Surrogate-model predictions

Within estimated HSE06, Be on Ga's site next to Sr on Ga's site in cubic GaAs (remark: shallow levels aren't counted) is found to have a (-1/-2) level measured from the valence band maximum of 0.51 eV.

An interstitial Cu atom immediately neighbouring Lu occupying one Al site in rhombohedral LaAlO3 (R-3c) was studied in estimated HSE06 (remark: shallow levels aren't counted), where its position of the +2/+1 level above the VBM equals 2.22 eV.

Within ML-estimated HSE06, a complex of Mg replacing a Mo atom and Ta substituting for Mo in 2H-MoS2 (P63/mmc) (remark: shallow levels aren't counted) is found to have a thermodynamic charge transition level (-1/-2) from the valence band of 0.77 eV.

Within ML-HSE06, a nearest-neighbor pair of zirconium substituting for aluminum and arsenic at a nitrogen site in wurtzite AlN (P63mc) (remark: shallow levels aren't counted) is found to have a ε(+3/+2) − E_V of 0.32 eV.

Within ML-predicted HSE06, an interstitial Ni atom next to an extra Na atom between lattice sites in h-BN (P63/mmc) (remark: shallow levels aren't counted) is found to have a thermodynamic charge transition level (+1/0) from the valence band of 3.92 eV.

Within estimated HSE06, As on O's site next to N on O's site in wurtzite BeO (P63mc) (remark: shallow levels aren't counted) is found to have a +3/+2 thermodynamic level (from VBM) of 0.7 eV.

A nearest-neighbor pair of a N interstitial and Nb in place of one Si atom in ZrSiO4 (I41/amd) was studied in ML-HSE06 (remark: shallow levels aren't counted), where its +3/+2 level relative to the VBM equals 1.26 eV.

Nb on Zr's site next to Nb on Zr's site in monoclinic ZrO2 was studied in ML-estimated HSE06 (remark: shallow levels aren't counted), where its position of the 0/-1 level above the VBM equals 4.4 eV.

Within surrogate HSE06, a nearest-neighbor pair of Co in place of one Si atom and C in place of one Si atom in 4H-SiC (remark: shallow levels aren't counted) is found to have a location of ε(+1/0) above the valence band edge of 0.59 eV.

Ga on Si's site next to Sc on Si's site in α-quartz SiO2 was studied in ML-predicted HSE06 (remark: shallow levels aren't counted), where its location of ε(0/-1) above the valence band edge equals 1.52 eV.

A complex of a C interstitial and a Cr atom at an interstitial site in rutile TiO2 (P42/mnm) was studied in estimated HSE06 (remark: shallow levels aren't counted), where its +2/+1 charge-state transition energy above the VBM equals 2.55 eV.

Within ML-estimated HSE06, the Sc_Al-V_Al pair in alpha-Al2O3 (R-3c) (remark: shallow levels aren't counted) is found to have a location of ε(+1/0) above the valence band edge of 0.97 eV.

Within estimated HSE06, interstitial Li beside a Ta_Ga substitution in β-Ga2O3 (remark: shallow levels aren't counted) is found to have a transition level above valence band (+2/+1) of 3.38 eV.

Within estimated HSE06, Mg on Si's site next to O on Si's site in Si2N2O (Cmc21) (remark: shallow levels aren't counted) is found to have a position of the +2/+1 level above the VBM of 0.2 eV.

Within estimated HSE06, one Y atom in place of a host Hf atom immediately neighbouring P substituting for Hf in HfO2 (Pca21) (remark: shallow levels aren't counted) is found to have a transition level above valence band (+1/0) of 0.66 eV.

Within ML-estimated HSE06, As on Ce's site next to Ge on Ce's site in fluorite CeO2 (remark: shallow levels aren't counted) is found to have a +2/+1 ionization level above the VBM of 0.62 eV.

Hf on La's site next to interstitial Cr in hexagonal La2O3 was studied in ML-predicted HSE06 (remark: shallow levels aren't counted), where its thermodynamic charge transition level (+5/+4) from the valence band equals 1.38 eV.

Within estimated HSE06, Nb on Mg's site next to interstitial H in MgO (Fm-3m) (remark: shallow levels aren't counted) is found to have a +3/+2 charge-state transition energy above the VBM of 2.87 eV.

The nearest-neighbour configuration of Nb at a site normally held by Cu and one C atom in an interstitial position in cuprite Cu2O was studied in estimated HSE06 (remark: shallow levels aren't counted), where its +2/+1 level relative to the VBM equals 0.07 eV.

One Sr atom in place of a host W atom directly beside a vacancy on the W sublattice in 2H-WSe2 was studied in ML-estimated HSE06 (remark: shallow levels aren't counted), where its transition level above valence band (0/-1) equals 0.65 eV.

A complex of Si at a Ge site and an extra, interstitial Cr atom in diamond-cubic Ge was studied in ML-HSE06 (remark: shallow levels aren't counted), where its thermodynamic +1/0 level above the valence band equals 0.7 eV.

A complex of a single Ge vacancy and Co at an interstitial site at nearest-neighbour separation in SiGe, ordered as zinc blende (the real alloy is random) was studied in ML-estimated HSE06 (remark: shallow levels aren't counted), where its ε(-1/-2) referenced to the valence band edge equals 0.85 eV.

Ge at a site normally held by Hf and N substituting for O side by side in Hf0.5Zr0.5O2 in hafnia's polar orthorhombic form, with Hf and Zr in alternate (001) planes was studied in ML-predicted HSE06 (remark: shallow levels aren't counted), where its +3/+1 thermodynamic level (from VBM) equals 2.05 eV.

Within ML-HSE06, the F_O substitutional defect and C on the O sublattice side by side in wurtzite ZnO (remark: shallow levels aren't counted) is found to have a (+5/+3) level measured from the valence band maximum of 0.01 eV.